Machine-learning estimates, not calculations

Task: estimate the estimated HSE06 result for Mo on In's site next to Y on In's site in zinc-blende InP (F-43m).
Answer: Eb (Fermi level at the conduction band minimum, positive means attraction) 0.07 eV

Task: estimate the ML-estimated HSE06 result for Hf on Zn's site next to Li on Zn's site in wurtzite ZnO (P63mc).
Answer: Eb (Hf_Zn[2+] + Li_Zn[-] ⇌ (Hf_Zn-Li_Zn)[+], positive means attraction) 1.11 eV

Q: What does surrogate HSE06 give for a substitutional Pt impurity adjacent to the Mn interstitial in c-Si?
A: The Eb (Pt_Si[-] + Mn_i[0] ⇌ (Pt_Si-Mn_i)[-], positive means attraction) is 1.46 eV.

Task: estimate the ML-predicted HSE06 result for a substitutional B impurity at the Al site adjacent to a substitutional Be impurity at the Al site in theta-Al2O3 (remark: shallow levels aren't counted).
Answer: (+/2+) defect level above the top of the valence band 0.03 eV